# Values estimated by a neural network for known or invented materials (not calculations)

V$_6$SC$_3$ (P2$_1$/m) | ML-r2SCAN, quasi-harmonic to first order | mean linear thermal expansion at 300 K by r2SCAN: 6.6 10⁻⁶/K
Ti$_5$Mn$_2$V$_6$P$_2$C$_4$ (P4/mmm) | ML-r²SCAN | phonon-limited resistivity at 300 K: 48 μΩ cm
Sr2Li3Nb6BrO22 (P21) | ML-r²SCAN | hole mass: 9.7 m_e
Ta$_5$N$_6$ (Cmmm), (101) surface plane | ML-r²SCAN | work function: 3.51 eV
SrSc$_2$S$_4$ (I-42d), (100) surface plane | ML-r2SCAN+rVV10 | ionization energy: 5.41 eV
VCo$_2$Zn (P4/mmm) | ML-r²SCAN | shear modulus: 92 GPa
ScAlPt$_2$ (P4/mmm), (221) surface plane | ML-r²SCAN | surface energy: 1.44 J/m2
cubic AlP(110)/cubic PbS(111) heterojunction | ML-r2SCAN+rVV10 with HSE06 band edges | valence offset (film less substrate): -1.41 eV
amorphous B77Si13Ba10 oxide | ML-r2SCAN+rVV10 (remark: a learned potential made the glass) | density: 2.55 g/cm³
Zr4MoAu3 (P4/mmm) | ML-r²SCAN | predicted band gap: 0.00 eV
K$_2$ZnTiSe$_4$ (I-42m) | ML-r²SCAN | energy of formation: -1.28 eV/atom
double-layer BiSe$_2$O$_5$(OH) | ML-r2SCAN+rVV10 (remark: this method failed a lab check) | work of separation: 0.300 J/m²
CaAs$_2$O$_6$ (P-31m), Dy-on-Ca substitution (Dy$_{Ca}$) | ML-HSE06 (remark: further charges may be stable; 4f levels left out) | transition level above valence band (+1/0): 5.26 eV
SnTiRa2Ge2Se7 (P-1) | ML-r2SCAN+rVV10 | mean electron mass: 3.7 m_e
C$_{11}$H$_{16}$NO$_5$P (P2$_1$) | ML-r²SCAN | static permittivity: 3.74
Mo$_2$O$_5$(CrO$_4$) (P-1) | ML-HSE06+D3 | energy of formation: -1.73 eV/atom
La-Si-O-N glass (cation ratio La:Si = 53:47, N/(N+O) = 0.3) | an ML model of a learned potential | density: 4.96 g/cm³
CaZr0.5Ge0.5O3/KTaO3 on SrHf0.25Ti0.75O3(001) | an ML model of a dielectric-dependent hybrid + spin-orbit coupling (remark: this method failed a lab check) | hole barrier from the first layer into the second: -0.30 eV
junction between GaSb and Al$_{0.6875}$In$_{0.3125}$As, coherently strained to (001)-oriented In$_{0.375}$Al$_{0.625}$As | ML-HSE06 + spin-orbit coupling (remark: this method failed a lab check) | hole barrier from the first layer into the second: 1.30 eV
Sr2ZrO4 (Pbam), Sr migration by the vacancy mechanism, charge: 2, path: the easiest | ML-r2SCAN on a learned potential's paths | migration barrier: 0.73 eV
CaLuAuSe$_2$S (Cmcm) | ML-r²SCAN | mean electron mass: 0.54 m_e
RuNaH2Cl8 (C2/m) | ML-r2SCAN+rVV10 | mean electron mass: 5.1 m_e
ordered ZnGe$_{0.5}$Si$_{0.5}$P$_2$ (I-4), Li-on-Zn substitution (Li$_{Zn}$) | ML-r2SCAN with HSE06 band edges (remark: further charges may be stable) | transition level above valence band (0/-1): 0.02 eV
cubic ThN(100)/orthorhombic Li$_2$PdO$_2$(001) stack | ML-r2SCAN+rVV10 with HSE06 band edges (remark: this method failed a lab check) | electron barrier: 1.03 eV
amorphous S43Sc41Mg11Al5 oxide | ML-r²SCAN (remark: a learned potential made the glass) | formation energy: -2.91 eV/atom
Ca$_2$Fe$_2$TaN$_5$ (P2$_1$) | ML-r²SCAN | static permittivity: 17.9
Ba(110) on AlPO4(10−12) (berlinite structure) | ML-r2SCAN+rVV10 (remark: this method failed a lab check) | work of separation: 1.20 J/m²
Ta$_8$Ge$_9$C$_6$O$_5$ (C2/m) | ML-r²SCAN | phonon-limited resistivity at 300 K: 34.7 μΩ cm
cubic CdSe(111)A/matlockite-type PbBrF(001) heterojunction | ML-r2SCAN+rVV10 with HSE06 band edges | valence offset (film less substrate): 1.92 eV
Tl$_6$MgCl$_8$ (Fm-3m), (100) surface plane, from the bulk band edges | ML-HSE06 | ionization energy: 5.92 eV
MAX-phase Zr$_2$InN(0001)/orthorhombic Zn$_2$SnO$_4$(001) [spinel (100)] stack | ML-r2SCAN+rVV10 with HSE06 band edges (remark: this method failed a lab check) | electron barrier: -0.16 eV
CdGeAsP (Cc), Al on Ge's site | ML-HSE06 (remark: further charges may be stable) | transition level above valence band (0/-1): 0.01 eV